ML estimates for real and hypothetical materials.

Q: What does ML-r2SCAN meta-GGA give for Mg4TeO7 (space group F-43m)?
A: The piezoelectric stress coefficient e_33 maximized over crystal orientation is 0.44 C m⁻².